Machine-learning estimates for materials that may not exist

We ran ML-r2SCAN+rVV10 on Zn(0001) on top of SrO(110) (rock salt type) (remark: this method failed a lab check) and found that its interface separation energy is 1.34 J/m2. We ran ML-r2SCAN+rVV10 on Li(110) on top of WC-terminated W2C(110) (ζ-Fe2N type) (remark: this method failed a lab check) and found that its interface separation energy is 2.68 J/m2. When NiAl(110) on TiSi2(010) (C54 structure) is calculated with ML-r2SCAN+rVV10 (remark: this method failed a lab check), the interface separation energy is 2.87 J/m2. We ran ML-r2SCAN+rVV10 on Au(001) on top of SrO(110) (rock salt type) (remark: this method failed a lab check) and found that its interface separation energy is 1.29 J/m2.